The (120) surface of Zr6ZnCd2In9 [Cmmm] was studied in ML-r²SCAN, where its S adsorption energy (r2SCAN) equals -2.68 eV.
TiSe2 (0001) (P-3m1) on top of Ta3N5 (001) (Cmcm), coincidence cell 3 was studied in ML-r²SCAN+rVV10 (remark: this method failed a lab check), where its work of separation per unit area equals 0.59 J/m2.
The (10-10) surface of Rb6ScS4 [P63mc] was studied in ML-r²SCAN, where its E_vac − EF equals 1.81 eV.
Within ML-r²SCAN+rVV10, Cu2HgCS4 [P2/c, monoclinic] is found to have an average lattice thermal conductivity κL at 300 K without isotope scattering (Boltzmann transport equation, r2SCAN) of 0.76 W/mK.
Within ML-r²SCAN+rVV10, amorphous Ta40Ba37Al23 oxide (remark: a learned potential made the glass) is found to have a formation energy E_f of -3.23 eV per atom.
the a-ZrO2/crystalline TaWN2 interface, with 7 O/nm² at the interface was studied in ML-r²SCAN (remark: a learned potential made the glass), where its work of separation W_sep without relaxation equals 4.35 J/m2.
Within ML-r²SCAN+rVV10, a film of Os (0001) on Mo-terminated MoC (0001) (remark: this method failed a lab check) is found to have an interface separation energy of 5.90 J/m2.
Within ML-r²SCAN, PdC [C2/m] is found to have a bulk modulus of 150 GPa.
an AgZrSbSe4(100) slab [P4122, tetragonal] was studied in ML-r²SCAN, where its ionization potential equals 5.37 eV.
Zn on As's site in CsBeAsO4 [Pna21] (in the growth that favours it most) was studied in ML-r²SCAN with HSE06 band edges (remark: further charges may be stable), where its formation energy for EF in the middle of the band gap equals 3.59 eV.
CsNaO [P4/nmm, tetragonal] was studied in ML-r²SCAN+rVV10, where its shear modulus G equals 14.2 GPa.
Within ML-r²SCAN+rVV10, C8H24SrGe4N2S10 [I-4] is found to have a heat of formation of -0.32 eV per atom.